Output of a DFT surrogate for real and hypothetical materials (not calculations):

According to ML-r²SCAN, Rh4Si3 (I4/mcm, #140) has a ΔH_f of -0.75 eV atom⁻¹.